Surrogate-model predictions for materials that may not exist (not first-principles results).

Calculations on the ruthenium diboride/aluminum nitride (10-10) metal-semiconductor junction with ML-r2SCAN with HSE06 band edges (remark: this method failed a lab check) yield a Schottky barrier height for electrons of 2.25 eV.
Calculations on rhombohedral Pt₃₃Te₃₁ (R3m) with ML-r2SCAN+rVV10 yield an estimated band gap of 0.00 eV.
Calculations on orthorhombic ordered CsCuSe₀.₅S₀.₅ (Amm2) with ML-r2SCAN+rVV10 yield an estimated band gap of 1.77 eV.
Calculations on monoclinic Ca₅Sn₂N₆ (C2/m) with ML-DFT (r2SCAN) (remark: without LO-TO splitting) yield a highest phonon wavenumber at q = 0 (without LO–TO splitting) of 680 cm-1.